Machine-learning estimates, not calculations

Q: What does surrogate HSE06 give for Sn on Ga's site next to interstitial Cu in wurtzite GaN?
A: The binding energy of the pair in charge state +2 is -0.42 eV.